compound & symmetry & theory & electron mass (in the ab plane) [m_e] \\
\hline
KTa3O12Se2 & P-3m1, #164 & ML-r2SCAN meta-GGA & 0.63 \\